Q: What does ML-r2SCAN+rVV10 give for Li$_{2}$GeTeS$_{2}$ [Imm2] (remark: without LO-TO splitting)?
A: The highest zone-center phonon frequency is 438 cm-1.

Q: What does ML-DFT-r2SCAN give for W4PdP [P4/mcc] (remark: without LO-TO splitting)?
A: The highest zone-center phonon frequency is 370 cm-1.